Estimated by a model fitted to DFT

| Crystal | System | Theory | Binding energy (positive if they attract) (C_Si(+1) + Y_Si(+1) → C_Si–Y_Si(+2)) [eV] |
|---|---|---|---|
| α-quartz SiO2 | substitutional C on the Si site immediately neighbouring Y at a site normally held by Si | ML-HSE06 | 0.99 |